Machine-learning estimates for possibly hypothetical materials (not calculations):

Q: What does ML-r2SCAN with spin–orbit coupling give for KGaH₄ (P42₁2, tetragonal)?
A: The r2SCAN gap with the coupling is 5.46 eV.